Calculated results with some random noise added

zinc-blende SiGe, P on Ge's site next to P on Si's site, an ordered alloy by approximate HSE06 (remark: P_Ge–P_Si(+2) can rearrange into a lower defect; P_Ge–P_Si can rearrange into a lower defect; P_Si(+1) can rearrange into a lower defect) => association energy for P_Ge(+1) + P_Si(+1) → P_Ge–P_Si(+2) -0.72 eV
GaAs [F-43m], Mo_i carrying total charge 0, zinc-blende by approximate HSE06 (remark: If the spin changes on the way, to 4 unpaired electrons, the barrier in r2SCAN could be as low as 1.26 eV; If the spin changes on the way, to 4 unpaired electrons, the barrier in HSE06 could be as low as 1.27 eV; If the spin changes on the way, to 2 unpaired electrons, the barrier in r2SCAN in the smaller cell could be as low as 1.69 eV) => activation energy for migration (in all three dimensions) 1.7 eV
bixbyite Sc2O3, interstitial Ge atom carrying total charge +4 by approximate r2SCAN => diffusion barrier (in all three dimensions) 1.35 eV
polar orthorhombic HfO2, one Zr atom in place of a host Hf atom with Ta on the Hf sublattice as its nearest neighbour by approximate HSE06 => pair binding energy (Ta_Hf(0) + Zr_Hf(0) → Ta_Hf–Zr_Hf(0)) 0.1 eV
θ-Al2O3, Mg substituting for Al with the N-on-O substitution as its nearest neighbour by approximate HSE06 => defect-pair binding energy for Mg_Al(0) + N_O(+2) → Mg_Al–N_O(+2) 1.2 eV
zinc-blende CdTe [F-43m], V_Cd vacancy by approximate HSE06 => thermodynamic charge transition level (0/-2) from the valence band 0.87 eV
zircon-type ZrSiO4, O monovacancy in the first coordination shell of the N-on-O substitution by approximate HSE06 => transition level above valence band (+3/+2) 0.85 eV
Hf0.5Zr0.5O2 in hafnia's polar orthorhombic form, with Hf and Zr in alternate (001) planes, La on the Hf site by approximate HSE06 (remark: the host may rearrange around La_Hf(+1); the host may rearrange around La_Hf(+2)) => energy of the +2/+1 transition above the valence band top 0.68 eV
α-quartz SiO2, nearest-neighbour pair of the Al_Si substitutional defect and Al at a site normally held by Si by approximate HSE06 => binding energy (positive if they attract) (between neutral defects) 0.54 eV
zinc-blende GaP, N_P-S_P pair by approximate HSE06 (remark: the host may rearrange around N_P–S_P(-1)) => thermodynamic charge transition level (+1/-1) from the valence band 1.34 eV
fluorite CaF2, missing Ca atom by approximate HSE06 (remark: the host may rearrange around v_Ca(+1); a lower state of v_Ca(+1) may be missing; the host may rearrange around v_Ca(0)) => transition level above valence band (+1/0) 1.13 eV
SrTiO3, interstitial Pd atoms carrying total charge +2, tetragonal by approximate r2SCAN => long-range migration barrier (in all three dimensions) 2.91 eV